Output of a DFT surrogate for real and hypothetical materials:

According to ML-HSE, the monoclinic K2CdSiS4 (122) surface (space group #4) (from the bulk band edges) has an ionization energy of 5.63 eV.